Provenance: each value below was estimated by a machine-learned model emulating the named method, and none was calculated or measured. Some random noise has been added.

ML-estimated HSE06 stepwise interstitial binding energy for the Ru_i defect trapped by a vacant site bordered by three Te in substitutional positions in germanium (remark: all defects neutral): 1.61 eV.
In this work, the neutral-pair binding energy for SiGe, ordered as zinc blende (the real alloy is random) with Ba on the Ge sublattice sitting right next to the Ba_Si substitutional defect at the ML-estimated HSE06 level is 2.2 eV.
The short answer is that the ML-estimated HSE06 neutral complex binding energy for the nearest-neighbour pair of a single Na atom replacing Ge and interstitial Pd in germanium is 1.9 eV.
For the dopant-decorated vacancy B3InV in silicon (remark: all defects neutral), the overall binding energy expected from ML-estimated HSE06 is 3.67 eV.
For SiGe (F-43m) with interstitial Cr sitting right next to interstitial N, the pairing energy (isolated neutral defects minus neutral pair, positive if bound) expected from ML-estimated HSE06 is 1.8 eV.
[ML-estimated HSE06] The pair binding energy (neutral charge states, negative if unbound) for one Ni atom in place of a host Ge atom next to the F_i defect in SiGe (F-43m) is 0.5 eV.
With exchange and correlation described by ML-estimated HSE06, the pair binding energy (neutral charge states, negative if unbound) for silicon containing the Ni-on-Si substitution and substitutional Se on the Si site as nearest neighbours is about 2.1 eV.
We consider a complex of a single Nb interstitial and Li occupying one Ge site at nearest-neighbour separation in SiGe, ordered as zinc blende (the real alloy is random), for which the ML-estimated HSE06 neutral complex binding energy is 2.3 eV.
Going by ML-estimated HSE06, the interstitial-to-cluster binding energy for a monovacancy with three Zn substituted in its first shell in germanium after capturing the Ag interstitial (remark: all defects neutral) should be about 2.9 eV.
[ML-estimated HSE06] The binding energy (energy released when two neutral defects form a neutral pair) for interstitial S immediately neighbouring P at a site normally held by Si in Si (Fd-3m) is about 0.8 eV.
Question: For an extra Ag atom between lattice sites attached to a cluster of one Ge substituted next to a vacancy in silicon (remark: all defects neutral), what is the interstitial-to-cluster binding energy in ML-estimated HSE06? Answer: 4.63 eV.
We consider interstitial F added to a single Ge4V defect in Si (Fd-3m) (remark: all defects neutral), for which the ML-estimated HSE06 binding energy of the added interstitial is 1.91 eV.
According to ML-estimated HSE06, the defect-pair binding energy (all species neutral, positive for attraction) for a pair of adjacent defects in germanium comprising interstitial Zr and the F_i defect equals 1.6 eV.
With exchange and correlation described by ML-estimated HSE06, the pair stabilization energy (energy saved by combining two neutral defects into a neutral complex) for the first-neighbour pair formed by substitutional Mo on the Si site and the Ta_i defect in Si (Fd-3m) is 2.2 eV.
Question: For the defect in Si made by adding interstitial O to a cluster of one Sn substituted next to a vacancy (remark: all defects neutral), what is the interstitial-to-cluster binding energy in ML-estimated HSE06? Answer: 1.7 eV.
